# Predictions of a model fitted to DFT for materials that may not exist (not simulated directly)

Calculations on Al_Be in beryllium nitride (Ia-3d) with ML-DFT-HSE06 (remark: further charges may be stable) yield a (0/+) defect level above the top of the valence band of 3.9 eV.